crystal	space group	case	theory	remark	result
Mg4AsNTe	Cmcm	As and Te on each other's sites, charge: 0	ML-r2SCAN+rVV10	-	formation energy of a pair of neighbouring anti-site defects 0.0 eV
Ag2CuRuO4	P2/m, No. 10	interstitial O diffusion, ion charge: -2, path: the easiest	ML-r2SCAN on a learned potential's paths	-	migration barrier 0.8 eV
bismuth	Fd-3m, No. 227	dilute Zr dopant	ML-r2SCAN	-	heat of solution with respect to the pure elemental solute 0.7 eV
magnesium ultraphosphate	P21/c, No. 14	-	ML-r2SCAN	-	shear elastic modulus 32 GPa
AcZrNi3O2	I4/mmm, No. 139	-	ML-r2SCAN	-	shear elastic modulus 51 GPa
Mg6CuIn2	P-62m, No. 189	-	ML-r2SCAN	-	shear elastic modulus 25 GPa
P3Pd4Au2	I4/mcm	Pd migration by the vacancy mechanism, path: the easiest	ML-r2SCAN on a learned potential's paths	-	migration barrier 0.8 eV
monolayer ZrNCl on RhTe2	-	-	ML-r2SCAN+rVV10 with HSE06 band edges	this method failed a lab check	ΦBn 0.5 eV
β-(InxGa1−x)2O3 (x = 0.25)–β-AlInxGa1−xO3 (x = 0.5) heterointerface, strained to β-Al0.75Ga1.25O3 (−201)	-	-	an ML model of a dielectric-dependent hybrid + SOC	this method failed a lab check	conduction band offset of the second layer with respect to the first layer 0.4 eV
non-crystalline Ga25Zn8.5Sn6.9O59.7	-	-	ML-r2SCAN+rVV10	a learned potential made the glass	formation energy per atom -1.9 eV per atom
LaPdCu	P-62m, No. 189	neutral missing Cu atom (v_Cu), μ_Cu at the Cu-rich limit	ML-r2SCAN	-	defect formation energy 0.4 eV
non-crystalline Hf31.9Sr3.9O57.1N7.1	-	-	ML-r2SCAN+rVV10	a learned potential made the glass	mass density ρm 9.0 g/cc
Tl7VIn6Ga6Te28Se4	Pnma, No. 62	Mg dopant on an In site (Mg_In)	ML-r2SCAN+rVV10 with HSE06 band edges	further charges may be stable	(-1/0) thermodynamic transition level above the valence band edge 0.1 eV
Ag4O3	R-3m, No. 166	-	ML-r2SCAN, from the Fermi surface	-	directionally averaged Drude plasma energy 2.4 eV
LiFe3O2Cl6	P-3m1	Co on Li's site	ML-r2SCAN with HSE06 band edges	further charges may be stable	(0/+1) thermodynamic transition level above the valence band edge 2.3 eV
TaZrCu2Si2	Pmc21, No. 26	-	ML-r2SCAN	-	shear elastic modulus 96 GPa
(001)-oriented FeSb2S4 surface	Pnma, No. 62	from the bulk band edges	ML-r2SCAN	-	ionisation energy 5.1 eV
(011)-oriented BaSnO2 surface	P21/c, No. 14	from the bulk band edges	ML-r2SCAN+rVV10	-	ionisation energy 3.6 eV
(11-22)-oriented Lu2Zr7C4N14 surface	P3, No. 143	-	ML-r2SCAN	-	surface formation energy 1.3 J/m²
non-crystalline Si22.7La8.1Ca5.9O63.4	-	-	ML-r2SCAN	a learned potential made the glass	total dielectric constant (electronic + ionic) 10
(001)-oriented Zr2TiSn4Te6O22 surface	Cmcm, No. 63	-	ML-r2SCAN	-	ionisation energy 5.2 eV
Ti9Zn6Ga2Fe27Sn8Os24	R-3m, No. 166	-	ML-r2SCAN	-	bulk modulus K 204 GPa
OGa6Al	C2/m	-	ML-r2SCAN	-	formation enthalpy -0.4 eV per atom
β-Ga2O3–β-Al0.75In0.5Ga0.75O3 heterointerface, strained to β-Al0.5Ga1.5O3 (001)	-	-	an ML model of a dielectric-dependent hybrid + SOC	this method failed a lab check	valence band offset of the first layer with respect to the second layer -0.2 eV